Estimated by a model fitted to DFT

Q: What does ML-r2SCAN+rVV10 give for TbMg(100) with a LaGa2(0001) overlayer?
A: The work of separation is 2.38 J/m².

Task: estimate the ML-r2SCAN+rVV10 result for La(111) on Nb2O5(100) (B-type pentoxide structure) (remark: this method failed a lab check: a work of adhesion's change between two substrates).
Answer: work of separation 2.24 J/m²

Q: What does ML-r2SCAN+rVV10 give for R-3c Al2O3(11-23) on P4/mmm Ca3BN3(110)?
A: The work of separation is 1.92 J/m².

Task: estimate the ML-r2SCAN+rVV10 result for Pm-3m SrZrO3(100) on F-43m AlAs(100).
Answer: work of separation 1.88 J/m²

Task: estimate the ML-r2SCAN+rVV10 result for Li3NbO4(100) with a ZrSi2(010) overlayer (remark: this method failed a lab check: work of separation).
Answer: work of separation 1.41 J/m²

Q: What does ML-r2SCAN+rVV10 give for hexagonal YSi2(11-20) with a FeAl6(111) overlayer?
A: The work of separation is 1.67 J/m².

Q: What does ML-r2SCAN+rVV10 give for the TiN(001)/rutile-type SnO2(100) interface (remark: this method failed a lab check: a work of adhesion's change between two substrates)?
A: The work of separation is 1.76 J/m².

Task: estimate the ML-r2SCAN+rVV10 result for the W(110)/molybdite-type MoO3(100) interface (remark: this method failed a lab check: a work of adhesion's change between two substrates).
Answer: work of separation 2.04 J/m²

Task: estimate the ML-r2SCAN+rVV10 result for ZrN(100) with a PaAs2(001) overlayer.
Answer: work of separation 1.36 J/m²

Q: What does ML-r2SCAN+rVV10 give for Fddd TiSi2(010) on C2/m As2Te3(001) (remark: this method failed a lab check: work of separation)?
A: The work of separation is 1.13 J/m².

Q: What does ML-r2SCAN+rVV10 give for GaSb(110) with a LiPb(11-20) overlayer (remark: this method failed a lab check: work of separation)?
A: The work of separation is 0.75 J/m².

Task: estimate the ML-r2SCAN+rVV10 result for Na3OCl(100) with a CoGa(110) overlayer (remark: this method failed a lab check: work of separation).
Answer: work of separation 0.96 J/m²

Q: What does ML-r2SCAN+rVV10 give for W5Si3(100) with a Fe(110) overlayer?
A: The work of separation is 3.06 J/m².

Task: estimate the ML-r2SCAN+rVV10 result for cubic GeTe(111) with a VB2(10-12) overlayer (remark: this method failed a lab check: work of separation).
Answer: work of separation 2.39 J/m²

Q: What does ML-r2SCAN+rVV10 give for TaNi2(001) with a TiSb2(101) overlayer?
A: The work of separation is 3.07 J/m².

Q: What does ML-r2SCAN+rVV10 give for MoSe2(0001) with a ScAl3C3(10-12) overlayer?
A: The work of separation is 0.85 J/m².